Surrogate-model predictions

Task: estimate the ML-estimated r²SCAN+rVV10 result for I-42d AgInSe2(103) on R-3 MgPSe3(0001).
Answer: work of separation 0.17 J/m²

Task: estimate the ML-estimated r²SCAN+rVV10 result for P3121 BaZnO2(10-10) on R-3m RbDyO2(0001).
Answer: work of separation 0.71 J/m²

Task: estimate the ML-estimated r²SCAN+rVV10 result for BaAg₅(0001) [P6/mmm] on a FeNi₃(111) [Pm-3m] substrate.
Answer: work of separation 2.55 J/m²

Q: What does ML-estimated r²SCAN+rVV10 give for Ga₂AsP(001) [P-4m2] [zincblende (100)] on a La₄Ti₃O₁₂(10-14) [R-3] substrate?
A: The work of separation is 1.35 J/m².

Q: What does ML-estimated r²SCAN+rVV10 give for TaSi₂(0001) [P6₄22] on a Be(0001) [P6₃/mmc] substrate?
A: The work of separation is 3.07 J/m².

Q: What does ML-estimated r²SCAN+rVV10 give for Ag(110) [Fm-3m] on a Zr₂Se(110) [Pnnm] substrate?
A: The work of separation is 2.22 J/m².

Q: What does ML-estimated r²SCAN+rVV10 give for Pt₃Ge₂(001) [Pnma] on a TiAl₃(101) [I4/mmm] substrate?
A: The work of separation is 2.88 J/m².

Task: estimate the ML-estimated r²SCAN+rVV10 result for ScGe₂(021) [Cmcm] on a HoHg(100) [Pm-3m] substrate.
Answer: work of separation 2.81 J/m²

Q: What does ML-estimated r²SCAN+rVV10 give for Nb₄N₅(100) [I4/m] on an Er(0001) [P6₃/mmc] substrate?
A: The work of separation is 3.66 J/m².

Q: What does ML-estimated r²SCAN+rVV10 give for Ag(111) [Fm-3m] on a KLaS₂(10-14) [R-3m] substrate (remark: this method failed a lab check: work of separation)?
A: The work of separation is 0.64 J/m².

Task: estimate the ML-estimated r²SCAN+rVV10 result for NbAs₂(001) [C2/m] on a Na(110) [Im-3m] substrate.
Answer: work of separation 1.77 J/m²

Q: What does ML-estimated r²SCAN+rVV10 give for CsPbF₃(110) [Pm-3m] on an InSb(110) [F-43m] substrate?
A: The work of separation is 0.64 J/m².

Q: What does ML-estimated r²SCAN+rVV10 give for Sb₂S₃(100) [Pnma] on a Mg₂Si(111) [Fm-3m] substrate?
A: The work of separation is 0.53 J/m².

Task: estimate the ML-estimated r²SCAN+rVV10 result for Ti₃Al(10-10) [P6₃/mmc] on a PbSe(110) [Fm-3m] substrate (remark: this method failed a lab check: work of separation).
Answer: work of separation 2.24 J/m²

Task: estimate the ML-estimated r²SCAN+rVV10 result for Fd-3m LaRu2(111) on P63/mmc Li3P(0001) (remark: this method failed a lab check: work of separation).
Answer: work of separation 1.71 J/m²

Q: What does ML-estimated r²SCAN+rVV10 give for P63/mmc Ta3AlC2(0001) on R-3m CsICl2(10-11) (remark: this method failed a lab check: work of separation)?
A: The work of separation is 2.11 J/m².

Q: What does ML-estimated r²SCAN+rVV10 give for Pnma TiSi(210) on R-3m PdCoO2(01-15)?
A: The work of separation is 3.16 J/m².

Task: estimate the ML-estimated r²SCAN+rVV10 result for P-3m1 CaMg2N2(0001) on P-3m1 Hf2N2S(0001).
Answer: work of separation 2.02 J/m²

Q: What does ML-estimated r²SCAN+rVV10 give for GdTaO₄(001) [P2/c] on a ZnS(100) [F-43m] substrate?
A: The work of separation is 1.31 J/m².

Q: What does ML-estimated r²SCAN+rVV10 give for Fddd TiSi2(001) on Pm-3m YB6(110)?
A: The work of separation is 2.98 J/m².

Task: estimate the ML-estimated r²SCAN+rVV10 result for MnF₂(100) [P4₂/mnm] on a HoN(100) [Fm-3m] substrate.
Answer: work of separation 0.82 J/m²

Task: estimate the ML-estimated r²SCAN+rVV10 result for ZnCl₂(100) [Pna2₁] on a Sr₃As₄(010) [Fdd2] substrate.
Answer: work of separation 1.06 J/m²

Task: estimate the ML-estimated r²SCAN+rVV10 result for Fm-3m K2PtCl6(111) on Fm-3m Rb2Te(111).
Answer: work of separation 0.26 J/m²

Q: What does ML-estimated r²SCAN+rVV10 give for ZrH₂(101) [I4/mmm] on an AlB₂(10-11) [P6/mmm] substrate?
A: The work of separation is 2.6 J/m².